Estimated by a model fitted to DFT

monoclinic ZrO2, Ba replacing Zr neighboring Ni replacing Zr / ML-predicted hybrid DFT (HSE06) / binding energy (positive if they attract) (Ba_Zr(-2) + Ni_Zr(0) → Ba_Zr–Ni_Zr(-2)): 1.33 eV
sapphire (Al2O3), C replacing Al neighboring Li replacing Al / estimated hybrid DFT (HSE06) (remark: shallow levels aren't counted) / transition level above valence band (+3/+2): 0.19 eV
h-BN (space group P6_3/mmc), Mn replacing B neighboring P replacing N / surrogate hybrid DFT (HSE06) (remark: shallow levels aren't counted) / transition level below conduction band (+1/0): 3.78 eV
ZnO, Re replacing Zn neighboring S replacing O / ML-hybrid DFT (HSE06) / binding energy (positive if they attract) (Re_Zn(+2) + S_O(0) → Re_Zn–S_O(+2)): 0.01 eV